Properties predicted by machine learning for materials that may not exist.

1. LiAg3O2 [P-3m1]: ML-r²SCAN+D4 estimated band gap 0.52 eV
2. Cu3CoFe8O16 [Pmna, No. 53]: ML-r2SCAN meta-GGA shear modulus 67 GPa
3. Rh4Co2Pt(0001) [R-3m, No. 166]: ML-RPBE adsorption energy of H by RPBE -0.23 eV
4. Mg2InPN4 [Pmn21], neutral N vacancy, N-rich: ML-r2SCAN meta-GGA formation energy 3.36 eV
5. Mn6H4N2O [P21/c]: ML-r²SCAN+rVV10 hole mass 3.04 m_e
6. Ca2TaTe4 [P2/c]: ML-r2SCAN meta-GGA plasma frequency 1.39 eV
7. BaSrAl4O8 [P2_1, No. 4]: ML-r2SCAN meta-GGA hole mass 10.0 m_e
8. NiPd3S4 [P4_2/m, No. 84], neutral V_Pd, palladium chemical potential at its upper limit: ML-r²SCAN+rVV10 formation energy 2.46 eV
9. Rh8Si(101) [P2/m, No. 10]: ML-r2SCAN meta-GGA work function 4.96 eV
10. NaHFBr [Cm, No. 8]: ML-r²SCAN+rVV10 hole mass 2.51 m_e
11. Be4B9AsO19 [C2/m, No. 12]: ML-r2SCAN meta-GGA mean linear thermal expansion at 300 K 2.9 ppm/K
12. Ba2CaP2 [P2_1/c, No. 14], N_P: ML-HSE06 hybrid DFT (remark: further charges may be stable) transition level above valence band (0/-1) 1.95 eV